{"formula": "LaGaO₃(100) (orthorhombic perovskite structure) with a Pb(001) overlayer", "xc": "ML-r²SCAN+rVV10", "remark": "this method failed a lab check", "work of separation [J/m²]": 0.52}
{"formula": "Ga₁₉Sb₁₅P₄", "sg": "R3", "case": "(101̄1) surface, from the bulk band edges", "xc": "ML-DFT (r2SCAN)", "ionization energy [eV]": 4.68}
{"formula": "PdAg2Al10", "sg": "Fmmm", "xc": "ML-DFT (r2SCAN)", "predicted band gap [eV]": 0.00}
{"formula": "MnCo4Ga3", "sg": "Fmm2", "xc": "ML-DFT (r2SCAN)", "predicted band gap [eV]": 0.00}
{"formula": "La2O3", "sg": "Ia-3", "case": "F on O's site, in the growth that favours it most", "xc": "ML-r²SCAN with HSE06 band edges", "remark": "further charges may be stable", "formation energy with Fermi level in mid gap [eV]": -1.53}
{"formula": "non-crystalline B₂₆.₂Si₈.₇Ca₈.₇O₃₈.₃N₁₈", "xc": "ML-r²SCAN+rVV10", "remark": "a learned potential made the glass", "formation energy [eV/atom]": -2.21}
{"formula": "C₁₆H₆Cu₂N₁₆", "sg": "P2₁/c", "xc": "ML-r²SCAN+rVV10", "hole mass [m_e]": 9.2}
{"formula": "Mg₂₅Sn₂₀Pt₂Rh₃", "sg": "I4", "xc": "ML-DFT (PBEsol)", "shear modulus [GPa]": 23.6}
{"formula": "PbTiO₃/KTa₀.₇₅Nb₀.₂₅O₃, pseudomorphic on GdScO₃(001)", "xc": "an ML model of a dielectric-dependent hybrid + SOC", "remark": "this method failed a lab check", "electron barrier from the first layer into the second [eV]": -0.07}
{"formula": "amorphous Si97Y3 oxide", "xc": "ML-DFT (r2SCAN)", "remark": "a learned potential made the glass", "predicted gap with tail states [eV]": 5.25}
{"formula": "LaBiMgSiO₆", "sg": "R3", "case": "Si on the Mg site (SiMg)", "xc": "ML-hybrid DFT (HSE06)", "remark": "further charges may be stable", "transition level above valence band (0/-1) [eV]": 4.13}
{"formula": "cubic ZnSe(100) covered by calcium ferrite-type SrIn₂O₄(001)", "xc": "ML-r²SCAN+rVV10 with HSE06 band edges", "valence offset (film less substrate) [eV]": -1.89}
{"formula": "non-crystalline Si₂₄.₈Mg₇.₈P₂.₈O₆₄.₅", "xc": "ML-r²SCAN+rVV10", "remark": "a learned potential made the glass", "density [g/cm³]": 2.42}
{"formula": "Cd₃BeTe₄", "sg": "I4̄2m", "case": "Sb substituting for Te (SbTe), Δμ at the growth limit of lowest defect ΔH_f", "xc": "ML-r²SCAN+rVV10 with HSE06 band edges", "remark": "further charges may be stable", "formation energy with Fermi level in mid gap [eV]": 0.51}
{"formula": "DyHo₃Zr₄W₁₆", "sg": "P6₃mc", "xc": "ML-DFT (r2SCAN)", "shear modulus [GPa]": 75}
{"formula": "Ca₅Ru₂Bi", "sg": "I4/mcm", "xc": "ML-DFT (r2SCAN)", "plasma frequency [eV]": 2.11}
{"formula": "non-crystalline Ta₂₄.₇B₄.₅₂Al₀.₉O₆₉.₈₈", "xc": "ML-DFT (r2SCAN)", "remark": "a learned potential made the glass", "static dielectric constant": 16.0}
{"formula": "Mo₃N₄", "sg": "Pbcn", "xc": "ML-DFT (r2SCAN)", "mean linear thermal expansion at 300 K [ppm/K]": 4.5}
{"formula": "non-crystalline HfSi₃B₆", "xc": "ML-DFT (r2SCAN)", "remark": "a learned potential made the glass", "density [g/cm³]": 5.94}
{"formula": "Pt₅Ga₃–3C-SiC(110) interface", "xc": "ML-r²SCAN with HSE06 band edges", "remark": "this method failed a lab check", "electron barrier [eV]": 0.67}
{"formula": "Ti₃Sc on an amorphous HfO₂ substrate", "xc": "ML-DFT (r2SCAN)", "remark": "a learned potential made the glass", "unrelaxed work of separation [J/m²]": 4.27}
{"formula": "Hf₆Zr₂C", "sg": "P2₁/m", "xc": "ML-DFT (r2SCAN)", "energy of formation [eV/atom]": -0.22}
{"formula": "In0.4375Al0.1875Ga0.375As0.5Sb0.5/In0.5Al0.5P0.4375Sb0.5625 on AlAs0.25Sb0.75(001)", "xc": "ML-HSE06 + SOC", "remark": "this method failed a lab check", "electron barrier from the first layer into the second [eV]": 0.52}
{"formula": "HgCaO₂", "sg": "R3", "case": "calculated at 300 K", "xc": "ML-DFT (r2SCAN)", "isotopically pure lattice thermal conductivity [W/(m K)]": 5.5}
{"formula": "non-crystalline Si₁₅.₆Ta₉.₁Al₃.₉Ti₃.₉O₆₇.₅", "xc": "ML-hybrid DFT (HSE06)", "remark": "a learned potential made the glass", "predicted gap with tail states [eV]": 4.63}
{"formula": "SiGe (28.125% Ge)/GeSn (3.125% Sn), pseudomorphic on Si(001)", "xc": "ML-HSE06 + SOC", "remark": "this method failed a lab check", "electron barrier from the first layer into the second [eV]": 0.27}
{"formula": "Sr7AlP7", "sg": "P-31m", "xc": "ML-r²SCANh", "static permittivity": 13.5}
{"formula": "Pb₃Yb₄O₁₂", "sg": "P1̄", "case": "(1 1 1) surface, from the bulk band edges", "xc": "ML-hybrid DFT (HSE06)", "ionization energy [eV]": 7.27}
{"formula": "Ba₂ZrPdO₆", "sg": "Fm3̄m", "case": "Eu substituting for Ba (EuBa)", "xc": "ML-r²SCAN with HSE06 band edges", "remark": "further charges may be stable", "transition level above valence band (+1/0) [eV]": 1.65}
{"formula": "non-crystalline gallium-antimony-tellurium-selenium (6 at.% Ga, 35 at.% Sb, 54 at.% Te and 5 at.% Se)", "xc": "ML-r²SCAN+rVV10", "remark": "a learned potential made the glass", "density [g/cm³]": 5.72}
{"formula": "Al3Ag16Hg32Pb", "sg": "P6/mmm", "xc": "ML-DFT (r2SCAN)", "bulk modulus [GPa]": 56}
{"formula": "non-crystalline Ti₂₄.₃Ge₉O₆₆.₇", "xc": "ML-r²SCAN+rVV10", "remark": "a learned potential made the glass", "Young's modulus [GPa]": 99}